Q: What does ML-DFT-r2SCAN give for Al(ClO4)3 [P6_3/m]?
A: The mean phonon frequency is 540 cm-1.